Estimated by a model fitted to DFT

| Formula | Functional | Remark | W_sep [J/m^2] |
|---|---|---|---|
| hexagonal Co(0001)/TiAl3(101) junction | ML-estimated r2SCAN+rVV10 | - | 3.64 |
| I41/amd Zr9S2(001) on Pm-3m Sc3InN(100) | ML-estimated r2SCAN+rVV10 | - | 2.76 |
| Pt6Si5(001)/NdCd(111) junction | ML-estimated r2SCAN+rVV10 | - | 3.07 |
| P63/mcm Hf5Al3N(10-10) on Pm-3m TlBr(110) | ML-estimated r2SCAN+rVV10 | this method failed a lab check: work of separation | 0.9 |
| NbC(100)/cubic La2O3(110) junction | ML-estimated r2SCAN+rVV10 | this method failed a lab check: work of separation | 1.08 |
| Fm-3m CaSe(100) on I4/mmm OsAl2(001) | ML-estimated r2SCAN+rVV10 | - | 0.73 |
| Pm-3m Mg3NF3(100) on F-43m NbRuSb(110) | ML-estimated r2SCAN+rVV10 | - | 1.02 |
| ScPt(110)/NbP(001) junction | ML-estimated r2SCAN+rVV10 | - | 3.28 |